# Neural-network predictions for real and hypothetical materials (not simulated directly)

When tetragonal Ta7Sn2H (space group I4/mmm) is calculated with ML-r2SCAN, the resistivity ρ at 300 K is 57 μΩ·cm. We ran ML-r2SCAN on orthorhombic SrNi10P6 (space group Pnma) and found that its resistivity ρ at 300 K is 92 μΩ·cm. We ran ML-PBEsol on Ti2Pt (space group I4/mmm) and found that its resistivity ρ at 300 K is 13.7 μΩ·cm. We ran ML-r2SCAN on hexagonal Zr2TiN (space group P63/mmc) and found that its resistivity ρ at 300 K is 61 μΩ·cm.